Machine-learning estimates, not calculations

Calculations on As on Al's site next to interstitial F in rhombohedral LaAlO3 (space group R-3c) with ML-predicted DFT-HSE06 (remark: shallow levels aren't counted) yield a trap level Et − Ev (3+/2+) of 0.08 eV.